Machine-learning estimates, not calculations

estimated r2SCAN+rVV10 run on Hf3AlN(001) on a Ho(0001) substrate finished: work of separation W_sep = 2.88 J/m2
estimated r2SCAN+rVV10 run on VB(010) on a Nb3B4(001) substrate finished: work of separation W_sep = 4.81 J/m2
estimated r2SCAN+rVV10 run on Y2BiO2(001) on a Ca3WO6(010) substrate (remark: this method failed a lab check: work of separation) finished: work of separation W_sep = 1.93 J/m2
estimated r2SCAN+rVV10 run on CuPd(110) on Ta-ended TaN(10−11) (tungsten carbide structure) (remark: this method has passed no lab check, and failed one on pairs that react) finished: work of separation W_sep = 4.22 J/m2
estimated r2SCAN+rVV10 run on MoN(10-11) on a Sr3As4(010) substrate (remark: this method failed a lab check: work of separation) finished: work of separation W_sep = 1.75 J/m2
estimated r2SCAN+rVV10 run on KSnAs(10-10) on a CaMg2As2(10-11) substrate finished: work of separation W_sep = 0.73 J/m2
estimated r2SCAN+rVV10 run on Rh(111) on a BaPdS2(010) substrate (remark: this method failed a lab check: work of separation) finished: work of separation W_sep = 1.69 J/m2
estimated r2SCAN+rVV10 run on Ir(111) on a Cr2AlC(0001) substrate finished: work of separation W_sep = 6.2 J/m2
estimated r2SCAN+rVV10 run on LaZn(110) on an AlGa3N4(010) [wurtzite (11-20)] substrate (remark: this method failed a lab check: work of separation) finished: work of separation W_sep = 1.94 J/m2
estimated r2SCAN+rVV10 run on Cmm2 V2MoO8(010) on P42/nmc ZrO2(100) finished: work of separation W_sep = 1.4 J/m2
estimated r2SCAN+rVV10 run on La(111)–B-ended MgB2(10−14) (aluminium diboride type) interface (remark: this method has passed no lab check, and failed one on pairs that react) finished: work of separation W_sep = 2.48 J/m2
estimated r2SCAN+rVV10 run on Pm-3m MgPd(100) on Im-3m Fe(100) finished: work of separation W_sep = 2.55 J/m2
estimated r2SCAN+rVV10 run on Pt(110) on a TaMoN(001) substrate finished: work of separation W_sep = 2.8 J/m2
estimated r2SCAN+rVV10 run on Ru(0001) on a NiBr2(0001) substrate (remark: this method failed a lab check: work of separation) finished: work of separation W_sep = 0.47 J/m2
estimated r2SCAN+rVV10 run on ScS(100) on a Li3TaO4(001) substrate (remark: this method failed a lab check: work of separation) finished: work of separation W_sep = 0.87 J/m2
estimated r2SCAN+rVV10 run on Sn(100) on a HgF2(100) substrate (remark: this method failed a lab check: work of separation) finished: work of separation W_sep = 2 J/m2